Estimated by a model fitted to DFT

Crystal; Method; Remark; Ideal work of separation [J m-2]
TaRu(101) (P4/mmm) covered by cobalt distannide (110) (I4/mcm); ML-estimated r2SCAN+rVV10; -; 3.19
lanthanum indate (100) (Pnma) covered by hafnium digermanide (021) (Cmcm); ML-estimated r2SCAN+rVV10; this method failed a lab check: work of separation; 1.25